Machine-learned estimates follow: all values approximate what the named method would give, and none is a calculation or measurement. Some random noise has been added.

The ML-estimated r2SCAN+rVV10 number for the work of separation after relaxation of an overlayer of Li(110) on Ta<sub>2</sub>C(0001) with nitrogen impurities at 1.4e15 cm⁻² at the buried interface (remark: this method has passed no lab check, and failed one on pairs that react) is about 3.8 J/m².
According to ML-estimated DFT-r2SCAN, the relaxed work of separation (cost per unit area of detaching the film, with the impurity on the more favourable face) for the Cr(110)/Ta-terminated tungsten carbide-structured TaN(0001) interface after the addition of 0.54 ML of fluorine (remark: not checked against measurements) equals 1.5 J/m².
Q: What is the ML-estimated r2SCAN+rVV10 relaxed separation work (lower of the values for leaving the impurity on the film or on the substrate) for La-terminated La<sub>2</sub>SiO<sub>5</sub>(010) coated with TiN(001), with titanium impurities at 3.2e14 cm⁻² at the boundary (remark: this method failed a lab check: a work of adhesion's change between two substrates)? A: about 1.9 J/m².
The ML-estimated r2SCAN+rVV10 result for the relaxed film-substrate work of separation of Ir(001) on Bi<sub>2</sub>O<sub>3</sub>(010) with 4.1e14 chlorine atoms per square centimetre where the two meet (remark: this method failed a lab check: a work of adhesion's change between two substrates) is 0.57 J/m².
For Ta(110) bonded to β-gallia-structured Al<sub>2</sub>O<sub>3</sub>(100) with fluorine at a dose of 4.6e14 cm^-2 in between (remark: this method failed a lab check: a work of adhesion's change between two substrates), ML-estimated r2SCAN+rVV10 gives the impurity-modified work of separation as 0.4 J/m².
According to ML-estimated DFT-r2SCAN, the relaxed work of separation (impurity left on the energetically preferred surface) for W(110)/polar orthorhombic hafnia-structured HfO<sub>2</sub>(210) with chlorine at 1 monolayer coverage between film and substrate (remark: not checked against measurements) equals 0.3 J/m².
For the relaxed film-substrate work of separation for Ru(0001) deposited over 9.4e14 chromium atoms per square centimetre on MgGa<sub>2</sub>O<sub>4</sub>(001) (remark: not checked against measurements), the ML-estimated DFT-r2SCAN value is 2.1 J/m².
With exchange and correlation described by ML-estimated DFT-r2SCAN, the work of separation (relaxed separated slabs minus the joined interface, per unit area, with the impurity on its preferred side) for the Cu(001)/VN(110) interface with 0.91 ML of hydrogen (remark: not checked against measurements) is about 0.9 J/m².
The entry for Cd(0001) in contact with NiGe(111) across an interface containing 7.4 atoms of oxygen per square nanometre (remark: this method has passed no lab check, and failed one on pairs that react) records the ML-estimated r2SCAN+rVV10 interfacial work of separation as 1.3 J/m².
Modelling KCl(110) coated with Cr(110), with 3.6 atoms of titanium per square nanometre at the boundary (remark: this method failed a lab check: a work of adhesion's change between two substrates) with ML-estimated r2SCAN+rVV10, one finds that the relaxed interfacial work of separation is about 1.04 J/m².
The ML-estimated r2SCAN+rVV10 data give the relaxed separation energy per unit area for an interface holding boron at an areal density of 6.0 nm^-2 between Cu(001) and RuO<sub>2</sub>(100) (remark: this method has passed no lab check, and failed one on pairs that react) as 1.4 J/m².
With the ML-estimated DFT-r2SCAN functional, the work of separation (relaxed separated slabs minus the joined interface, per unit area, with the impurity on its preferred side) for Ga(010) on ThO<sub>2</sub>(110) with fluorine at 2.7 atoms per nm² trapped beneath the film (remark: not checked against measurements) works out to 1.04 J/m².
When Ga(010) deposited over an amount of chromium equivalent to 0.56 ML on NaF(001) (remark: not checked against measurements) is treated with ML-estimated DFT-r2SCAN, the film-substrate work of separation (including relaxation, with the impurity remaining on the surface where it is more stable) is 0.3 J/m².
Next is the Ni(001)/YF<sub>3</sub>(111) interface with magnesium at an areal density of 11.8 nm^-2 (remark: not checked against measurements), where ML-estimated DFT-r2SCAN puts the relaxed separation energy per unit area at 0.77 J/m².
The ML-estimated DFT-r2SCAN impurity-modified work of separation for a layer of Ni(111) on a substrate of LiTaO<sub>3</sub>(11-20) with 9.8 atoms of hydrogen per square nanometre sandwiched between them (remark: not checked against measurements) is about 0.4 J/m².
The entry for a layer of Cu<sub>3</sub>Au(111) on a substrate of rutile-structured TiO<sub>2</sub>(110) with sulfur impurities at 1.3e15 cm⁻² sandwiched between them (remark: not checked against measurements) records the ML-estimated DFT-r2SCAN interfacial work of separation (both surfaces relaxed, impurity retained by the one that binds it more strongly) as 0.2 J/m².
